To the reader: each result here is what a machine-learned model estimates the named functional would give, not a calculation or measurement. Some random noise has been added.

Within the ML-r2SCAN+rVV10 approximation, the interfacial work of separation (both surfaces relaxed, impurity retained by the one that binds it more strongly) for Co(0001) on Ta$_{2}$O$_{5}$(100) with H at 12.5 atoms per nm² between them (remark: this method failed a lab check: a work of adhesion's change between two substrates) takes the value 0.3 J/m².
[ML-r2SCAN] The work of separation for the NiAl(110)/Al-terminated Ti$_{2}$AlC(0001) boundary decorated with N at a coverage of 2/3 ML (remark: not checked against measurements) is 1.54 J/m².
The table lists the ML-HSE06 binding energy Eb (neutral pair from neutral constituents, isolated defects minus complex) for Bi on Sn's site next to Se on O's site in rutile SnO2 (P42/mnm) as 0.2 eV.
Note that the ML-r2SCAN best-site segregation energy for an extra Cu atom between lattice sites at the Er$_{3}$Si$_{5}$/Ge(100) interface (remark: an idealized interface) is -2.5 eV.
With ML-r2SCAN+rVV10, the relaxed separation work for an overlayer of TiN(001) on baddeleyite-type HfO$_{2}$(111) with Ti at 2.1 atoms per nm² at the buried interface (remark: this method failed a lab check: a work of adhesion's change between two substrates) is 1.17 J/m².
The ML-HSE06 result for the pair binding energy (neutral defects, energy released on pairing) of the aluminum–molybdenum complex (Al_i–Mo_i) in c-boron nitride is 2.3 eV.
With ML-HSE06, the binding energy (neutral pair from neutral constituents, > 0 is attractive) for Li on Ge's site next to Sn on Si's site in zinc-blende SiGe (F-43m, an ordered alloy) is 1.4 eV.
ML-r2SCAN | a single Ru interstitial where Sc$_{3}$Si$_{5}$ (AlB2 type with ordered vacancies) meets Ge(100) (remark: an idealized interface) | segregation energy (negative when the best interface site is more stable than a site inside the semiconductor) | about -3.21 eV
Applied to the Si$_{x}$Ge$_{1-x}$O$_{2}$ (x = 0.7)/Si(100) interface with N at an interstitial site (remark: an idealized interface; a learned potential made the glass), ML-r2SCAN gives the interface segregation energy as -3.75 eV.
